Surrogate-model predictions

rhombohedral Bi (0001)/orthorhombic SrBi2Ta2O9 (100) / ML-predicted r2SCAN+rVV10 (remark: this method failed a lab check: work of separation) / work of separation per unit area: 0.4 J m⁻²